Properties predicted by machine learning (not first-principles results)

1. scandium titanium zinc phosphide ScTiZnP (C2, no. 5): ML-r²SCAN plasma frequency along the direction where it is highest 3.02 eV
2. Fe1 Ga1 N3 O18 V3 (P2₁/m, no. 11): ML-r²SCAN vib. free energy (100 K) 91.3 meV/atom